Output of a DFT surrogate for known or invented materials (not simulated directly):

| Compound | Method | Remark | Density ρ [g cm⁻³] |
|---|---|---|---|
| amorphous Zr$_{81}$B$_{15}$P$_4$ | ML-r²SCAN | a learned potential made the glass | 6.3 |